These calculated values have been blurred a little, so none is exact

Formula	Symmetry	Case	Theory	Remark	Result
alpha-quartz SiO2	P3221	As on Si's site next to C on O's site	approximate hybrid DFT (HSE06)	As_Si–C_O(-3) has rearranged away from the named sites; the host may rearrange around As_Si–C_O(-3); As_Si–C_O(-3) may not be converged; As_Si–C_O can rearrange into a lower defect	transition level above valence band (-1/-3) 7.22 eV
4H-silicon carbide	-	oxygen-on-carbon substitution neighboring a vacant carbon site	approximate hybrid DFT (HSE06)	-	transition level above valence band (+1/0) 1.7 eV
alpha-alumina	-	chlorine-on-oxygen substitution neighboring a nitrogen-on-oxygen substitution	approximate hybrid DFT (HSE06)	the host may rearrange around Cl_O–N_O(-2); at or just beyond a band edge in HSE06	transition level above valence band (0/-2) 7.77 eV
monoclinic HfO2	P21/c	Nb on Hf's site next to interstitial H	approximate hybrid DFT (HSE06)	-	transition level above valence band (+1/0) 2.92 eV
A-lanthanum oxide	-	hafnium-on-lanthanum substitution neighboring an yttrium-on-lanthanum substitution	approximate hybrid DFT (HSE06)	-	transition level above valence band (0/-1) 5.13 eV
wurtzite ZnO	P63mc	N on O's site next to a vacancy of Zn	approximate hybrid DFT (HSE06)	N_O–v_Zn(+3) can rearrange into a lower defect; N_O–v_Zn can rearrange into a lower defect	transition level above valence band (+3/+1) 1 eV
zirconium silicate (ZrSiO4)	I41/amd	aluminum-on-silicon substitution neighboring a hydrogen interstitial defect	approximate hybrid DFT (HSE06)	-	transition level above valence band (0/-2) 4.91 eV
c-boron nitride	-	magnesium-on-boron substitution neighboring a vacant nitrogen site	approximate hybrid DFT (HSE06)	-	transition level above valence band (0/-1) 4.06 eV
ordered Hf0.5Zr0.5O2	Pc	aluminum-on-hafnium substitution neighboring a fluorine-on-oxygen substitution, atomically ordered alloy	approximate hybrid DFT (HSE06)	-	transition level above valence band (-1/-2) 5.49 eV
quartz-type germanium dioxide	-	yttrium-on-germanium substitution	approximate hybrid DFT (HSE06)	Y_Ge can rearrange into a lower defect; the host may rearrange around Y_Ge(+1); the host may rearrange around Y_Ge(+2); a lower state of Y_Ge(+2) may be missing	transition level above valence band (+2/+1) 1.1 eV
silicon (Si)	-	substitutional gallium atom neighboring a manganese interstitial defect	approximate hybrid DFT (HSE06)	-	transition level above valence band (+1/0) 1.31 eV
hafnon (hafnium silicate)	-	lanthanum-on-hafnium substitution neighboring a silicon-on-hafnium antisite	approximate hybrid DFT (HSE06)	-	transition level above valence band (-1/-2) 5.67 eV
wurtzite AlN	P63mc	Ca on Al's site next to Zn on Al's site	approximate hybrid DFT (HSE06)	-	transition level above valence band (-1/-2) 2.46 eV
baddeleyite (zirconia)	-	tantalum-on-zirconium substitution neighboring a native oxygen interstitial	approximate hybrid DFT (HSE06)	Ta_Zr–O_i(+1) is lower with its parts further apart	transition level above valence band (+2/+1) 1.26 eV
gallium nitride (GaN)	-	beryllium-on-gallium substitution neighboring a phosphorus-on-nitrogen substitution	approximate hybrid DFT (HSE06)	Be_Ga–P_N can rearrange into a lower defect	transition level above valence band (0/-1) 1.02 eV
β-silicon nitride	-	magnesium-on-silicon substitution neighboring a titanium-on-silicon substitution	approximate hybrid DFT (HSE06)	the host may rearrange around Mg_Si–Ti_Si(+1)	transition level above valence band (+1/0) 0.44 eV